Rough figures, taken from calculations and perturbed at random

| crystal | space group | case | method | remark | result |
|---|---|---|---|---|---|
| zinc-blende ZnTe | - | N_Te substitution next to a missing tellurium atom | approximate HSE06 | the host may rearrange around N_Te–v_Te(-1); N_Te–v_Te can rearrange into a lower defect | transition level above valence band (+1/-1) 2.16 eV |
| 4H-SiC | - | complex of F on the C site and Ge replacing a Si atom | approximate HSE06 | - | transition level above valence band (+1/0) 2.72 eV |
| α-quartz SiO2 | - | B_Si-F_i complex | approximate HSE06 | B_Si–F_i(-2) is lower with its parts further apart; B_Si–F_i can rearrange into a lower defect | thermodynamic -1/-2 level above the valence band 4.22 eV |
| wurtzite AlN | P63mc | Hf_Al-Zn_Al pair | approximate HSE06 | - | transition level above valence band (0/-1) 5.55 eV |
| monoclinic HfO2 | P21/c | nearest-neighbour pair of the Sc-on-Hf substitution and Nb on the Hf sublattice | approximate HSE06 | - | ε(+1/0) − E_V 0.2 eV |
| α-Al2O3 | - | C_Al substitution beside C replacing an Al atom | approximate HSE06 | - | thermodynamic charge transition level (+4/+3) from the valence band 0.06 eV |
| wurtzite ZnO | - | Mg on Zn's site next to N on O's site | approximate HSE06 | - | 0/-1 ionization level above the VBM 1.35 eV |
| Hf0.5Zr0.5O2 in hafnia's polar orthorhombic form, with Hf and Zr in alternate (001) planes | - | La atom occupying a Hf site | approximate HSE06 | the host may rearrange around La_Hf(+1) | transition level above valence band (+1/0) 0.46 eV |